A fitted model's guesses for possibly hypothetical materials (not first-principles results).

We ran ML-r2SCAN on the PdIn–AlN(0001) interface and found that its specific interface energy γi is 2.08 J/m^2.

We ran ML-r2SCAN on glassy B24Ga6Ni37Zr33 (remark: a learned potential made the glass) and found that its mass density ρm is 7.18 g cm⁻³.

When Ba4Nb3VO12 (#229) is calculated with ML-HSE06, the estimated band-gap energy is 0.00 eV.

When the ScCu2Ga–AlSb(001) interface is calculated with ML-r2SCAN with HSE06 band edges (remark: this method failed a lab check), the n-type Schottky barrier is 0.67 eV.